Estimates, from a fitted model

# ML-estimated formation enthalpy [eV atom⁻¹]; ML-estimated atomic volume [Å³]; ML-estimated total thermal conductivity [W/m·K]; ML-estimated compression modulus [GPa]; ML-estimated Debye θ [K]
monoclinic Rb3Zn2 (C2/c, monoclinic): 0.02, 48.5, 8.7, 6.6, 96.1
BiBr2: -0.64, 33.6, 0.73, 17.4, 117
HoInFe4: -0.17, 15.62, 11.0, 116, 329
H4Hf: -0.32, 7.50, 14.7, 102, 467
ScCl3O9: -0.69, 14.59, 2.31, 23.0, 289
EuS2: -1.8, 21.6, 2.52, 68, 270
Rb2Hg3PdF12: -1.9, 16.43, 0.75, 47.4, 190
KRb5C2S2O3: -1.4, 25.7, 0.70, 19.8, 183
NbRu7: -0.11, 14.07, 43.4, 296, 486
tetragonal Mg11C2N10 (P42/mnm, tetragonal): -0.8, 12.52, 6.0, 94, 563
Na2CuO2: -1.4, 12.76, 4.21, 64, 408
Be3P2: -0.49, 12.79, 19.6, 98, 751
OsP3: -0.58, 15.25, 24.0, 188, 497
Ca12As3N5: -1.1, 20.9, 3.20, 67, 452
palladium dihydride (PdH2): -0.03, 7.39, 30.4, 123, 321
Mg(GaH4)2: 0.00, 13.66, 4.43, 11.8, 273